Surrogate-model predictions

At the ML-estimated HSE06 level, an extra, interstitial Cu atom beside P replacing an O atom in baddeleyite-type HfO2 (remark: shallow levels aren't counted) shows a location of ε(+7/+6) above the valence band edge of 1.22 eV.